Estimates for ideal, clean interfaces

According to ML-r2SCAN+rVV10, Fe(110)/ZnCN2(110) (remark: this method failed a lab check: work of separation) has a work of separation of 1.2 J/m².
At the ML-r2SCAN+rVV10 level, CuAu(101) on a PbO(001) substrate (remark: this method failed a lab check: a work of adhesion's change between two substrates) shows a work of separation of 0.77 J/m².
According to ML-r2SCAN+rVV10, Pm-3m HoTl(110) on R-3m RbLuO2(10-14) (remark: this method failed a lab check: work of separation) has a work of separation of 1.04 J/m².
According to ML-r2SCAN+rVV10, ZrW2(111)/WS2(0001) (remark: this method failed a lab check: work of separation) has a work of separation of 2 J/m².
According to ML-r2SCAN+rVV10, YGe3(010)/V2AlC(0001) has a work of separation of 4.1 J/m².
At the ML-r2SCAN+rVV10 level, Re(0001)/Ti3Al(10-10) shows a work of separation of 5.38 J/m².
According to ML-r2SCAN+rVV10, I4/mcm Mo5Si3(110) on Fm-3m Na2Se(110) (remark: this method failed a lab check: work of separation) has a work of separation of 1.18 J/m².
According to ML-r2SCAN+rVV10, Fm-3m HoS(100) on Pnma Ba3GeO(010) (remark: this method failed a lab check: work of separation) has a work of separation of 0.92 J/m².
At the ML-r2SCAN+rVV10 level, YZn(100)/Y3GaO6(110) (remark: this method failed a lab check: work of separation) shows a work of separation of 1.54 J/m².
According to ML-r2SCAN+rVV10, Ca(111)/La2O2S(0001) (remark: this method failed a lab check: work of separation) has a work of separation of 1.3 J/m².
At the ML-r2SCAN+rVV10 level, YbIn(100)/BaSnO3(100) (remark: this method failed a lab check: work of separation) shows a work of separation of 2.95 J/m².
At the ML-r2SCAN+rVV10 level, Ba2PCl(10-14)/Ca2Si(100) shows a work of separation of 1 J/m².
At the ML-r2SCAN+rVV10 level, Pm-3m NbO(100) on Pm-3m RuAl(110) shows a work of separation of 4.53 J/m².
At the ML-r2SCAN+rVV10 level, VP(10-10)/ErMg(110) shows a work of separation of 2.69 J/m².
At the ML-r2SCAN+rVV10 level, MgB2(10-10)/cubic ZrO2(111) (remark: this method failed a lab check: work of separation) shows a work of separation of 2.37 J/m².
According to ML-r2SCAN+rVV10, Ga(010) on a polar orthorhombic hafnia-type HfO2(210) substrate (remark: this method failed a lab check: a work of adhesion's change between two substrates) has a work of separation of 0.93 J/m².